Machine-learning estimates, not calculations

* SrO(100) (Fm3̄m)/PbS(100) (Fm3̄m) junction: ML-r²SCAN+rVV10 interfacial work of separation 0.6 J/m²
* AgCuS(001) (Cmcm)/HgF₂(111) (Fm3̄m) junction: ML-r²SCAN+rVV10 interfacial work of separation 1.3 J/m²
* Cmcm ScSi(111) on Pbam Ru5Si3(010): ML-r²SCAN+rVV10 interfacial work of separation 3.7 J/m²
* Pm-3m TmAu(110) on R-3m LiPb(11-20): ML-r²SCAN+rVV10 interfacial work of separation 1.7 J/m²
* VB(111) (Cmcm)/Ti₃AlC(100) (Pm3̄m) junction: ML-r²SCAN+rVV10 interfacial work of separation 4.4 J/m²
* CoAl(110) (Pm3̄m)/GdVO₄(100) (I4₁/amd) junction: ML-r²SCAN+rVV10 (remark: this method failed a lab check: work of separation) interfacial work of separation 1.1 J/m²
* F-43m BAs(110) on Immm Sr2PdO3(001): ML-r²SCAN+rVV10 interfacial work of separation 0.5 J/m²
* Ac(111) (Fm3̄m)/Ir(111) (Fm3̄m) junction: ML-r²SCAN+rVV10 interfacial work of separation 4 J/m²
* P-3c1 Mg4Ta2O9(0001) on Fm-3m Na2Te(111): ML-r²SCAN+rVV10 interfacial work of separation 1.3 J/m²
* Ir(111) (Fm3̄m)/Rh₂P(110) (Fm3̄m) junction: ML-r²SCAN+rVV10 interfacial work of separation 3.9 J/m²
* Bi(011̄2) (R3̄m)/Ga₂O₃(0001) (R3̄c) junction: ML-r²SCAN+rVV10 (remark: this method failed a lab check: work of separation) interfacial work of separation 0.6 J/m²
* W₂C(101) (Pbcn)/SrSi₆N₈(110) (Imm2) junction: ML-r²SCAN+rVV10 (remark: this method failed a lab check: work of separation) interfacial work of separation 3.8 J/m²
* InTaO₄(110) (P2/c)/SiO₂(101̄0) (P3₂21) junction: ML-r²SCAN+rVV10 interfacial work of separation 2.6 J/m²
* LaNi₂(111) (Fd3̄m)/Ta₃B₂(110) (P4/mbm) junction: ML-r²SCAN+rVV10 interfacial work of separation 3.5 J/m²
* InP(110) (F4̄3m)/ZnAl₂O₄(110) (Fd3̄m) junction: ML-r²SCAN+rVV10 interfacial work of separation 1.1 J/m²
* Pm-3m NbIr3(111) on P21/c MoO2(10-1): ML-r²SCAN+rVV10 interfacial work of separation 2.7 J/m²
* Si(110) (Fd3̄m)/TlInS₂(101̄2) (P6₃/mmc) junction: ML-r²SCAN+rVV10 interfacial work of separation 1.4 J/m²
* Pd₂Si(112̄1) (P6̄2m)/LaMg(111) (Pm3̄m) junction: ML-r²SCAN+rVV10 interfacial work of separation 2.6 J/m²
* SrHg(110) (Pm3̄m)/Li(110) (Im3̄m) junction: ML-r²SCAN+rVV10 interfacial work of separation 1 J/m²
* HfB₁₂(100) (Fm3̄m)/Y₃TaO₇(010) (C222₁) junction: ML-r²SCAN+rVV10 (remark: this method failed a lab check: work of separation) interfacial work of separation 1.7 J/m²
* TbHg(110) (Pm3̄m)/ZrSe₂(0001) (P3̄m1) junction: ML-r²SCAN+rVV10 (remark: this method failed a lab check: work of separation) interfacial work of separation 1.4 J/m²
* Fm-3m TiN(100) on Pm-3m PrCd(100): ML-r²SCAN+rVV10 interfacial work of separation 1.6 J/m²
* CoAl(110) (Pm3̄m)/LaH₂(111) (Fm3̄m) junction: ML-r²SCAN+rVV10 interfacial work of separation 2.1 J/m²
* Ag(110) (Fm3̄m)/BiOI(001) (P4/nmm) junction: ML-r²SCAN+rVV10 (remark: this method failed a lab check: work of separation) interfacial work of separation 0.5 J/m²
* InBi(102) (P4/nmm)/IrGe(001) (Pnma) junction: ML-r²SCAN+rVV10 interfacial work of separation 1.7 J/m²
* CrO₂(100) (P4₂/mnm)/GdAlO₃(001) (Pnma) junction: ML-r²SCAN+rVV10 (remark: this method failed a lab check: work of separation) interfacial work of separation 2.5 J/m²
* Ti₅Si₃(0001) (P6₃/mcm)/WC(112̄0) (P6̄m2) junction: ML-r²SCAN+rVV10 interfacial work of separation 4.2 J/m²
* NiGe(001) (Pnma)/K₂Se₃(010) (Cmc2₁) junction: ML-r²SCAN+rVV10 (remark: this method failed a lab check: work of separation) interfacial work of separation 1.1 J/m²
* V₃Ge(100) (Pm3̄n)/MgTi₂O₅(001) (Cmcm) junction: ML-r²SCAN+rVV10 (remark: this method failed a lab check: work of separation) interfacial work of separation 2.4 J/m²
* Pt₂B(101̄0) (P6₃/mmc)/Sr₃BiN(110) (Pm3̄m) junction: ML-r²SCAN+rVV10 (remark: this method failed a lab check: work of separation) interfacial work of separation 1.4 J/m²
* Ti(0001) (P6₃/mmc)/Sr₂NI(0001) (R3̄m) junction: ML-r²SCAN+rVV10 (remark: this method failed a lab check: work of separation) interfacial work of separation 0.8 J/m²
* ZnTe(111)B (F4̄3m)/AlSb(111)B (F4̄3m) junction: ML-r²SCAN+rVV10 interfacial work of separation 0.8 J/m²